Surrogate-model predictions

- diamond cubic Si [Fd-3m], interstitial Na next to interstitial Na: surrogate HSE06 binding energy E_b (neutral defects, positive if bound) -0.03 eV
- monoclinic HfO2 [P21/c], interstitial Co next to interstitial Co: surrogate HSE06 binding energy E_b (E_F at the CBM, positive if bound) 0.43 eV